# ML estimates for real and hypothetical materials

HfO₂–SiO₂ glass (78 mol% HfO₂, 22 mol% SiO₂) by ML-r2SCAN with HSE06's shift (remark: a learned potential made the glass; this method failed a lab check) => estimated Tauc gap 5.67 eV
(SiO₂)₀.₆₂(ZrO₂)₀.₃₈ glass by ML-r2SCAN with HSE06's shift (remark: a learned potential made the glass; this method failed a lab check) => estimated Tauc gap 5.75 eV
Al₀.₉₆Y₀.₀₄O₀.₆N₀.₆ glass by ML-r2SCAN with HSE06's shift (remark: a learned potential made the glass; this method failed a lab check) => estimated Tauc gap 4.19 eV
amorphous In48Te52 by ML-r2SCAN with HSE06's shift (remark: a learned potential made the glass; this method failed a lab check) => estimated Tauc gap 0.75 eV
(SnO₂)₀.₇₅₈(B₂O₃)₀.₁₃(In₂O₃)₀.₁₁₂ glass by ML-r2SCAN with HSE06's shift (remark: a learned potential made the glass; this method failed a lab check) => estimated Tauc gap 2.59 eV
(SiO₂)₀.₅₈₂(Bi₂O₃)₀.₂₄₁(B₂O₃)₀.₁₂₈(Ta₂O₅)₀.₀₅ glass by ML-r2SCAN with HSE06's shift (remark: a learned potential made the glass; this method failed a lab check) => estimated Tauc gap 4.38 eV
Ta₆In₄Si₂₀Te₇₀ glass (at.%) by ML-r2SCAN with HSE06's shift (remark: a learned potential made the glass; this method failed a lab check) => estimated Tauc gap 0.98 eV
(SiO₂)₀.₆₄₉(K₂O)₀.₁₈₂(Na₂O)₀.₁₆₉ glass by ML-r2SCAN with HSE06's shift (remark: a learned potential made the glass; this method failed a lab check) => estimated Tauc gap 5.21 eV
(ZnO)₀.₆₂₁(Sc₂O₃)₀.₂₅₅(La₂O₃)₀.₁₂₄ glass by ML-r2SCAN with HSE06's shift (remark: a learned potential made the glass; this method failed a lab check) => estimated Tauc gap 4.21 eV
Ga₂₀As₅Te₇₅ glass (at.%) by ML-r2SCAN with HSE06's shift (remark: a learned potential made the glass; this method failed a lab check) => estimated Tauc gap 0.68 eV
As₁₁Te₆S₈₃ glass (at.%) by ML-r2SCAN with HSE06's shift (remark: a learned potential made the glass; this method failed a lab check) => estimated Tauc gap 1.89 eV
amorphous Hf68Zr19Al8Si5 oxide by ML-r2SCAN with HSE06's shift (remark: a learned potential made the glass; this method failed a lab check) => estimated Tauc gap 5.40 eV
(Al₂O₃)₀.₂₉₆(Na₂O)₀.₂₁₆(SrO)₀.₄(Ga₂O₃)₀.₀₈₈ glass by ML-r2SCAN with HSE06's shift (remark: a learned potential made the glass; this method failed a lab check) => estimated Tauc gap 4.42 eV
Ga₄₈Sb₆Te₄₆ glass (at.%) by ML-r2SCAN with HSE06's shift (remark: a learned potential made the glass; this method failed a lab check) => estimated Tauc gap 0.87 eV
amorphous Si65Zr25B10 oxide by ML-r2SCAN with HSE06's shift (remark: a learned potential made the glass; this method failed a lab check) => estimated Tauc gap 5.93 eV
Ga₁₃Ge₇Te₈₀ glass (at.%) by ML-r2SCAN with HSE06's shift (remark: a learned potential made the glass; this method failed a lab check) => estimated Tauc gap 0.63 eV